Estimates for ideal, clean interfaces

estimated r2SCAN+rVV10 gives hexagonal HfB2(11-20) on top of CsCl-type TmTl(111) a work of separation of 2.85 J/m².

estimated r2SCAN+rVV10 predicts that rhombohedral PdCoO2(0001) on top of hexagonal AlB2(0001) has a work of separation of 5.91 J/m².